# Neural-network predictions (not first-principles results)

Task: estimate the ML-DFT (r2SCAN) result for a neutral zinc vacancy (V_Zn) in Zn7Ti3 (C2/m) (Zn-rich growth conditions).
Answer: defect formation enthalpy ΔH_f 1.32 eV

Task: estimate the ML-DFT (r2SCAN) result for a neutral sulfur vacancy (V_S) in SnGa4Sb2S (I-42m) (S-rich growth conditions).
Answer: defect formation enthalpy ΔH_f 3.11 eV

Task: estimate the ML-DFT (r2SCAN) result for a neutral oxygen vacancy (V_O) in potassium triniobate (Cmmm) (O-rich growth conditions).
Answer: defect formation enthalpy ΔH_f 4.69 eV

Task: estimate the ML-DFT (r2SCAN) result for a neutral O vacancy in KIr(PO4)2 (C2/m) (O-rich).
Answer: defect formation enthalpy ΔH_f 2.30 eV

Task: estimate the ML-DFT (r2SCAN) result for a neutral O vacancy in Be4SiO3N2 (Cmc21) (O-rich).
Answer: defect formation enthalpy ΔH_f 7.25 eV

Task: estimate the ML-DFT (r2SCAN) result for a neutral gallium vacancy (V_Ga) in ordered Ga0.5In0.5P (R3m) (Ga-rich growth conditions).
Answer: defect formation enthalpy ΔH_f 4.36 eV

Task: estimate the ML-r2SCAN+rVV10 result for a neutral oxygen vacancy (V_O) in HfCaLa2O6 (P2_1/c) (O-rich growth conditions).
Answer: defect formation enthalpy ΔH_f 7.10 eV

Q: What does ML-DFT (r2SCAN) give for a neutral germanium vacancy (V_Ge) in LaCu4SbGe8 (Cmmm) (Ge-rich growth conditions)?
A: The defect formation enthalpy ΔH_f is 0.43 eV.

Task: estimate the ML-HSE06+D3 result for a neutral selenium vacancy (V_Se) in Sn2AgYSe4 (P2/m) (Se-rich growth conditions).
Answer: defect formation enthalpy ΔH_f 2.46 eV

Q: What does ML-DFT (r2SCAN) give for a neutral nitrogen vacancy (V_N) in Zr2RbN3 (I4/mmm) (N-rich growth conditions)?
A: The defect formation enthalpy ΔH_f is 3.64 eV.

Task: estimate the ML-DFT (r2SCAN) result for a neutral molybdenum vacancy (V_Mo) in Zn2Mo2Ti5C6 (R3m) (Mo-rich growth conditions).
Answer: defect formation enthalpy ΔH_f 3.08 eV

Q: What does ML-DFT (r2SCAN) give for a neutral copper vacancy (V_Cu) in Cu3GeS4 (I-42m) (Cu-rich growth conditions)?
A: The defect formation enthalpy ΔH_f is 1.34 eV.